At the ML-r2SCAN level, Ti₂Pd₃ in contact with InGaP₂(110) shows an interfacial energy of 0.1 J m⁻².
At the ML-r2SCAN level, non-crystalline CoHfB (atomic ratio Co:Hf:B = 74:7:19) (remark: a learned potential made the glass) shows a dens. of 9.3 g/cm³.
At the ML-r²SCAN+rVV10 level, cubic CoAl(110) on top of cubic Yb(100) (remark: this method failed a lab check) shows an interface separation energy of 2.5 J m⁻².
At the ML-r2SCAN level, barium borate (BaB₂O₄) (space group Pbcn, no. 60) shows an effective hole mass of 3.1 mₑ.
According to ML-r2SCAN, the (0001) surface of Mn4Al3Zn2Pd12 (space group P3m1) has a surface energy σ of 1.4 J m⁻².
According to ML-HSE06, NbK₃Se₄ (space group Cm, no. 8) has an estimated E_g of 2.6 eV.
According to ML-r2SCAN, Mn in the Ni matrix (T = 550 K) has a free energy of solute segregation to grain boundaries of -0.2 eV.
According to ML-HSE06, Zn₈Be₇EuSe₈Te₈ (space group R3m, no. 160) has an estimated E_g of 2.0 eV.